* EuGeLi₂S₂Se₂ (#5), Eu interstitial: an ML model of the study of a defect (r2SCAN+rVV10, against HSE06's band edges) (remark: further charges may be stable) defect formation energy for a midgap Fermi level, minimized over the allowed atomic chemical potentials 2.43 eV
* Mg₂SbScSe₆ (#146): ML-HSE clamped-ion dielectric permittivity ε(∞) 8.6
* AlLiSSe (#9): ML-HSE predicted energy gap 4.27 eV
* barium calcium yttrium oxide (Ba₄CaY₄O₁₁) (#62): ML-r²SCAN bulk modulus B0 104 GPa